1. La4SiO8 in P63, #173: ML-PBE0 static permittivity 17.8
2. C2H2BF3IN in P21/c: ML-r²SCAN and r²SCAN+rVV10 static permittivity 3.98
3. CrHf14ZrO32 in P1, #1: ML-r²SCAN+U and HSE06 static permittivity 19.5
4. Cu(SbF6)2 in P-1, #2: ML-r²SCAN+rVV10 and HSE06 static permittivity 4.62